At the ML-r²SCAN level, a (100) slab of thallium copper fluoride TlCu2F7 (P-1) shows a surface energy of 0.37 J/m².